# Machine-learning estimates for possibly hypothetical materials

Calculations on GeSeY2 (I41/amd) with ML-r2SCAN+rVV10 yield an average interband dielectric loss factor ε″ over the 800–2500 nm band of 14.9.
With ML-r2SCAN+rVV10, we obtain for La4As2TeS (Imma) an average interband dielectric loss factor ε″ over the 800–2500 nm band of 3.3.
Calculations on AsAu2BaRbTe (P3m1) with ML-r2SCAN+rVV10 yield an average interband dielectric loss factor ε″ over the 800–2500 nm band of 5.8.
With ML-DFT-r2SCAN, we obtain for As2Lu2Sc (P4/mbm) an average interband dielectric loss factor ε″ over the 800–2500 nm band of 17.2.
With ML-r2SCAN+U, we obtain for HNiO3 (R-3c) an average interband dielectric loss factor ε″ over the 800–2500 nm band of 9.9.
Calculations on AlAsZr (P4/nmm) with ML-DFT-r2SCAN yield an average interband dielectric loss factor ε″ over the 800–2500 nm band of 21.1.
With ML-DFT-r2SCAN, we obtain for BaGa2Cu4 (P42/mnm) an average interband dielectric loss factor ε″ over the 800–2500 nm band of 36.7.
With ML-DFT-r2SCAN, we obtain for Ba2V2CuRu2N2 (P4/mmm) an average interband dielectric loss factor ε″ over the 800–2500 nm band of 29.1.
Calculations on AgAuPt2Sc4 (R-3m) with ML-DFT-r2SCAN yield an average interband dielectric loss factor ε″ over the 800–2500 nm band of 23.3.
With ML-DFT-r2SCAN, we obtain for As2InMn (P4/mmm) an average interband dielectric loss factor ε″ over the 800–2500 nm band of 28.5.
With ML-DFT-r2SCAN, we obtain for Au6Pt4Sr (R-3) an average interband dielectric loss factor ε″ over the 800–2500 nm band of 39.2.
Calculations on SrTa6MnNbNi20 (P21/c) with ML-DFT-r2SCAN yield an average interband dielectric loss factor ε″ over the 800–2500 nm band of 44.5.